Formula	Method	Remark	Barrier height for electrons going from β-Ga2O3 to β-AlGaO3 [eV]
β-Ga2O3/β-AlGaO3 on β-AlIn0.25Ga0.75O3(001)	an ML model of a dielectric-dependent hybrid+SOC	this method failed a lab check	0.93